Surrogate-model predictions for possibly hypothetical materials

RhHf₇O₁₆ in P1, no. 1 was studied in ML-r²SCAN, where its net magnetization equals 0.02 Bohr magnetons per atom.